Machine-learning estimates, not calculations

Crystal; Method; Remark; Work of separation W_sep [J m-2]
TbZn(100) [Pm-3m]/AlF3(01-12) [R-3c] junction; ML-estimated r2SCAN+rVV10; this method failed a lab check: work of separation; 1.6